Machine-learning estimates, not calculations

[surrogate r2SCAN+rVV10] Zr₅Te₄(100) [I4/m]/silicon(110) [Fd3̄m] (remark: this method failed a lab check: work of separation): work of separation = 1.5 J/m²
[surrogate r2SCAN+rVV10] Cmcm CaAg(010) on Pm-3m TbZn(110): work of separation = 1.52 J/m²